# Surrogate-model predictions for real and hypothetical materials (not first-principles results)

With ML-r2SCAN meta-GGA, we obtain for Mg2CuSn in Amm2, No. 38 a root-mean-square Fermi velocity of 10.1 ×10⁵ m/s.

Calculations on KScBr4 in P3m1, No. 156 with ML-HSE06 hybrid DFT yield an electronic part of the polarisability (α_el) of 19.9 Å³ per formula unit.